Properties predicted by machine learning for real and hypothetical materials (not simulated directly).

KLiZrCl6 (space group P-31c) by ML-r2SCAN+rVV10 -> hole mass 12 m_e
LuCuSeS (space group P3m1, #156), V_Cu center by ML-r2SCAN with HSE06 band edges (remark: further charges may be stable) -> transition level above valence band (0/-1) 0.0 eV
AlAs1−xPx (x = 0.4375)/In0.3125Ga0.6875As0.25P0.75 heterojunction on a (001) In0.125Al0.875As substrate by ML-HSE06 with spin–orbit coupling (remark: this method failed a lab check) -> hole barrier from the first layer into the second -0.4 eV
Rh2(CrO4)3 (space group R-3, #148), neutral V_Cr center, Cr-rich by ML-r²SCAN -> formation energy 8.9 eV